formula; symmetry; system; functional; remark; result
CaPdSeO₆; P312; (Ca_Se + Se_Ca) defect complex, charge: 0; ML-DFT (r2SCAN); -; energy to exchange two nearby atoms 6.06 eV
Ti2IrS2O4; P21/c; -; ML-r2SCAN+U; -; formation energy -2.11 eV/atom
lanthanum lutetium oxide (La₃LuO₆); P2₁/c; -; ML-DFT (r2SCAN); -; formation energy -3.71 eV/atom
La₆ZnSi₉P₂; I-43d; -; ML-DFT (r2SCAN); -; bulk modulus 77 GPa
strontium oxide (SrO); Fm-3m; N_O center; ML-hybrid DFT (HSE06); further charges may be stable; transition level above valence band (0/-1) 2.56 eV
titanium boride (Ti₃B₄); Immm; -; ML-DFT (r2SCAN); -; estimated band gap 0.00 eV
VH₂/Ge(110) contact; -; -; ML-r2SCAN with HSE06 band edges; this method failed a lab check; electron barrier 0.46 eV
amorphous Si89Al8Ti3 oxide; -; -; an ML model of a learned potential; -; density 2.18 g/cm³
Y₄Pt₄SbS; I4/mmm; -; ML-DFT (r2SCAN); -; bulk modulus 104 GPa
BaNi on top of a-HfO₂; -; -; ML-DFT (r2SCAN); "a learned potential made the glass; this method failed a lab check"; effective work function 3.30 eV
platinum zirconium oxide (PtZrO₃); Pmm2; -; ML-hybrid DFT (HSE06); -; estimated band gap 1.22 eV
InSiTe₃ (0001) surface; P-31m; from the bulk band edges; ML-hybrid DFT (HSE06); -; ionization potential 5.59 eV